Rough figures, taken from calculations and perturbed at random

With approximate HSE06, we obtain for a vacant Ge site paired with a single Ge vacancy at nearest-neighbour distance in zinc-blende SiGe (F-43m) (an ordered alloy) (remark: v_Ge–v_Ge(0) can rearrange into a lower defect; v_Ge(0) can rearrange into a lower defect) a neutral complex dissociation energy of 1.52 eV. With approximate HSE06, we obtain for a N atom occupying an O site beside Mg substituting for Al in rhombohedral LaAlO3 (R-3c) a binding energy (positive if they attract) (Mg_Al(0) + N_O(+4) → Mg_Al–N_O(+4)) of 1.19 eV. Calculations on Zr on the Sc sublattice with substitutional Si on the Sc site as its nearest neighbour in bixbyite Sc2O3 with approximate HSE06 yield an association energy for Si_Sc(+1) + Zr_Sc(0) → Si_Sc–Zr_Sc(+1) of -0.15 eV. With approximate HSE06, we obtain for a complex of Nb on the Mo site and Se replacing a S atom in bulk 2H-MoS2 a defect-pair binding energy for Nb_Mo(-1) + Se_S(0) → Nb_Mo–Se_S(-1) of -0.07 eV.